# Values estimated by a neural network (not calculations)

bcc Na(110) deposited on tetragonal Zr$_{3}$GeO$_{8}$(101) was studied in ML-r2SCAN+rVV10 with HSE06 band edges (remark: this method failed a lab check), where its electron Schottky barrier equals 1.17 eV.